Machine-learning estimates, not calculations

Compound	Space group	System	Method	Remark	Result
magnesium oxide MgO	No. 225	As_O-C_i	estimated HSE	-	complex binding energy (As_O (q = -1) + C_i (q = -2) → (As_O-C_i) (q = -3), positive means attraction) -0.16 eV
gallium phosphide GaP	No. 216	As diffusing interstitially, zinc-blende, q=+3	ML-predicted r²SCAN	-	migration barrier 1.55 eV
3C-SiC	F-43m	N on C's site next to interstitial F	ML-HSE	shallow levels aren't counted	ε(2+/0) − E_v 0.28 eV
wurtzite GaN	-	Mn_Ga-P_N	ML-predicted HSE	-	complex binding energy (Mn_Ga (q = -1) + P_N (q = 0) → (Mn_Ga-P_N) (q = -1), positive means attraction) 0.12 eV
beta-Ga2O3	C2/m	As on O's site next to interstitial Cu	surrogate HSE	-	complex binding energy (neutral pair from neutral constituents, positive means attraction) 2.55 eV
BN	F-43m	Ga on N's site next to Sn on B's site	surrogate HSE	-	complex binding energy (neutral pair from neutral constituents, positive means attraction) 4 eV
sinoite (N2OSi2)	-	Ca_Si-K_i	estimated HSE	shallow levels aren't counted	ε(−/3−) − E_v 6.54 eV
α-quartz GeO2	-	C_O-Si_O	ML-HSE	-	complex binding energy (C_O (q = +2) + Si_O (q = +2) → (C_O-Si_O) (q = +4), positive means attraction) 1.6 eV